Estimates for ideal, clean interfaces

estimated r²SCAN+rVV10 predicts that the hexagonal TiSe (10-10)/tetragonal FeF2 (110) interface (remark: this method failed a lab check: work of separation) has an interfacial work of separation of 1.59 J m⁻².
estimated r²SCAN+rVV10 predicts that P63/mmc Zr(10-11) on P6/mmm YCu5(10-10) has an interfacial work of separation of 3.33 J m⁻².
estimated r²SCAN+rVV10 gives I4/mcm Fe2B(001) on I-42d SiO2(100) (remark: this method failed a lab check: work of separation) an interfacial work of separation of 2.15 J m⁻².
estimated r²SCAN+rVV10 predicts that the hexagonal ThNi2 (10-10)/cubic GaAs (110) interface (remark: this method failed a lab check: work of separation) has an interfacial work of separation of 3.19 J m⁻².
estimated r²SCAN+rVV10 predicts that the cubic LiGa (110)/tetragonal Ba2Nb5O9 (001) interface has an interfacial work of separation of 1.25 J m⁻².
estimated r²SCAN+rVV10 predicts that the orthorhombic LaYO3 (100)/tetragonal Rb2HgO2 (001) interface has an interfacial work of separation of 0.33 J m⁻².
estimated r²SCAN+rVV10 gives I4/mmm Ba3In2O6(001) on R-3m LaCuO2(01-12) an interfacial work of separation of 0.78 J m⁻².
estimated r²SCAN+rVV10 gives Ir(111) on Al-ended V2AlC(0001) (211 MAX structure) (remark: this method has passed no lab check, and failed one on pairs that react) an interfacial work of separation of 5.01 J m⁻².